Within ML-r2SCAN with hybrid band edges, amorphous AlTaO4 on monolayer WSe2 (remark: a learned potential made the glass; this method failed a lab check) is found to have a conduction band offset (insulator relative to the semiconductor) of 0.73 eV. the a-Al2Hf2O7/InAs interface was studied in ML-r2SCAN with hybrid band edges (remark: a learned potential made the glass; this method failed a lab check), where its conduction band offset (insulator relative to the semiconductor) equals 3.62 eV.